Estimated by a model fitted to DFT

* C in Fd-3m, Te on C's site next to interstitial F: ML-estimated hybrid DFT (HSE06) Eb (Te_C (q = +1) + F_i (q = -1) → (Te_C-F_i) (q = 0), energy released on pairing) 1.67 eV
* hexagonal BN, migration of the Cd interstitial, 1+ charge state: ML-estimated hybrid DFT (HSE06) migration barrier 0.21 eV
* monoclinic InGaZnO4 in P2/m, monoclinic, Mn_Zn-N_O complex, modeled as an ordered alloy: surrogate hybrid DFT (HSE06) Eb (Mn_Zn (q = +1) + N_O (q = 0) → (Mn_Zn-N_O) (q = +1), energy released on pairing) 0.31 eV
* 3C-SiC in F-43m, cubic, Ti_C-C_i complex: surrogate hybrid DFT (HSE06) (remark: shallow levels aren't counted) (0/1+) thermodynamic transition level below the conduction band edge 0.9 eV
* θ-Al2O3 in C2/m, monoclinic, W_Al-V_O complex: ML-estimated hybrid DFT (HSE06) (remark: shallow levels aren't counted) (2−/1−) thermodynamic transition level above the valence band edge 6.23 eV
* rock-salt MgO, H_i-N_i complex: ML-estimated hybrid DFT (HSE06) Eb (H_i (q = +1) + N_i (q = +3) → (H_i-N_i) (q = +4), energy released on pairing) -0.72 eV
* ordered zinc-blende In0.5Ga0.5As, migration of the Ti interstitial, 1+ charge state: surrogate DFT (r2SCAN) migration barrier 0.92 eV
* wurtzite ZnO in P63mc, Si on Zn's site next to Te on O's site: estimated hybrid DFT (HSE06) Eb (EF at the VBM, energy released on pairing) -0.86 eV
* ferroelectric orthorhombic HfO2, Ca_Hf-Sc_Hf complex: ML-hybrid DFT (HSE06) Eb (Ca_Hf (q = -2) + Sc_Hf (q = -1) → (Ca_Hf-Sc_Hf) (q = -3), energy released on pairing) -0.28 eV
* β-Si3N4, migration of the Sb interstitial, 1- charge state: ML-predicted hybrid DFT (HSE06) migration barrier 0.35 eV
* alpha-quartz SiO2 in P3221, P on Si's site next to interstitial H: surrogate hybrid DFT (HSE06) Eb (P_Si (q = +1) + H_i (q = +1) → (P_Si-H_i) (q = +2), energy released on pairing) -1.18 eV
* wurtzite AlN in P6_3mc, hexagonal, Ga_Al-Nb_Al complex: ML-predicted hybrid DFT (HSE06) Eb (Ga_Al (q = 0) + Nb_Al (q = -1) → (Ga_Al-Nb_Al) (q = -1), energy released on pairing) 0.09 eV